Learned estimates of DFT results for real and hypothetical materials:

According to ML-r²SCAN, the (102) surface of tetragonal Ca2InSbN4 (space group I-42m, No. 121) has an ionization potential (IP) of 3.89 eV.
At the ML-r²SCAN level, the (101) surface of tetragonal SrSnN2 (space group I-42d, No. 122) (from the bulk band edges) shows an ionization potential (IP) of 3.08 eV.